Machine-learning estimates, not calculations

NbRuSb (110) (F-43m) on top of InP (110) (F-43m) by surrogate r2SCAN+rVV10 → ideal work of separation 2.21 J m-2
I4/mmm Y2BiO2(001) on P-42m AgIn5Se8(001) by surrogate r2SCAN+rVV10 (remark: this method failed a lab check: work of separation) → ideal work of separation 2.06 J m-2
HoNiSb (110) (F-43m) on top of YNiBi (110) (F-43m) by surrogate r2SCAN+rVV10 → ideal work of separation 2.74 J m-2
Ca (100) (Fm-3m) on top of ZrW₂ (100) (Fd-3m) by surrogate r2SCAN+rVV10 → ideal work of separation 2.52 J m-2
Ti₃Ge (101) (I-4) on top of GaN (11-20) (P6₃mc) by surrogate r2SCAN+rVV10 (remark: this method failed a lab check: work of separation) → ideal work of separation 3.34 J m-2
PrHg (110) (Pm-3m) on top of LaAlO₃ (110) (Pm-3m) by surrogate r2SCAN+rVV10 (remark: this method failed a lab check: work of separation) → ideal work of separation 1.75 J m-2
Al₂O₃ (0001) (R-3c) on top of CaGa₂As₂ (10-14) (R-3m) by surrogate r2SCAN+rVV10 → ideal work of separation 1.4 J m-2
LaRu₂ (110) (Fd-3m) on top of Al (111) (Fm-3m) by surrogate r2SCAN+rVV10 → ideal work of separation 3.37 J m-2
P4/mbm Hf3Si2(100) on I4/mcm Co2B(211) by surrogate r2SCAN+rVV10 → ideal work of separation 4.67 J m-2
LaSe (100) (Fm-3m) on top of RbF (100) (Fm-3m) by surrogate r2SCAN+rVV10 (remark: this method failed a lab check: work of separation) → ideal work of separation 0.58 J m-2
P4mm BaTiO3(100) on F-43m GaP(100) by surrogate r2SCAN+rVV10 → ideal work of separation 1.34 J m-2
Al (001) on top of TaSi₂ (10−11) by surrogate r2SCAN+rVV10 (remark: this method has passed no lab check, and failed one on pairs that react) → ideal work of separation 2.63 J m-2
Fm-3m NbN(100) on P63/mmc Co(10-11) by surrogate r2SCAN+rVV10 → ideal work of separation 2.8 J m-2
Pm-3m AuZn(100) on Cmcm ZrSi(111) by surrogate r2SCAN+rVV10 → ideal work of separation 2.43 J m-2
P4/mmm Ba2Nb5O9(001) on Pn-3m SiC2N4(100) by surrogate r2SCAN+rVV10 (remark: this method failed a lab check: work of separation) → ideal work of separation 1.71 J m-2
CuAu(101) on B-ended TaB2(0001) (aluminium diboride structure) by surrogate r2SCAN+rVV10 (remark: this method has passed no lab check, and failed one on pairs that react) → ideal work of separation 2.5 J m-2